Predictions of a model fitted to DFT for known or invented materials (not first-principles results).

Calculations on orthorhombic VOCl3 (Cmc2_1, no. 36) with ML-r²SCAN+rVV10 yield an energy separation ΔE to the next valence band of 0.004 eV.

Calculations on LiCaP (F-43m) with ML-r²SCAN yield an energy separation ΔE to the next valence band of 0.000 eV.

With ML-r²SCAN+rVV10, we obtain for NaAlS2 (C2/c) an energy separation ΔE to the next valence band of 0.054 eV.

Calculations on C24H12B2Nb4O4 (P-1) with ML-r²SCAN+rVV10 yield an energy separation ΔE to the next valence band of 0.101 eV.

Calculations on Mg2Ga2O5 (P31) with ML-r²SCAN yield an energy separation ΔE to the next valence band of 0.004 eV.

With ML-r²SCAN, we obtain for orthorhombic IrCuSiS4 (Imma, no. 74) an energy separation ΔE to the next valence band of 0.007 eV.

With ML-r²SCAN+rVV10, we obtain for triclinic C17H13FO4Te (P-1, no. 2) an energy separation ΔE to the next valence band of 0.048 eV.

Calculations on B2Sb2Se3S3 (P-1) with ML-r²SCAN+rVV10 yield an energy separation ΔE to the next valence band of 0.245 eV.

With ML-r²SCAN+rVV10, we obtain for LaPTe3 (C2/m) an energy separation ΔE to the next valence band of 0.148 eV.

With ML-r²SCAN+rVV10, we obtain for monoclinic Cd2OSe (P2_1/c, no. 14) an energy separation ΔE to the next valence band of 0.022 eV.

With ML-r²SCAN+rVV10, we obtain for triclinic C8H30As4O12P4 (P-1, no. 2) an energy separation ΔE to the next valence band of 0.078 eV.

With ML-r²SCAN, we obtain for triclinic LuGd3B4O12 (P-1, no. 2) an energy separation ΔE to the next valence band of 0.084 eV.

Calculations on cubic BeLi4B3H15 (F-43m, no. 216) with ML-r²SCAN yield an energy separation ΔE to the next valence band of 0.008 eV.

With ML-r²SCAN+rVV10, we obtain for orthorhombic CdSr2N2 (Cmc2_1, no. 36) an energy separation ΔE to the next valence band of 0.014 eV.

Calculations on monoclinic CdCa2SrBa2Cl12 (P2, no. 3) with ML-r²SCAN+rVV10 yield an energy separation ΔE to the next valence band of 0.002 eV.

With ML-r²SCAN, we obtain for NaTl3Zn2F8 (P-3m1) an energy separation ΔE to the next valence band of 0.008 eV.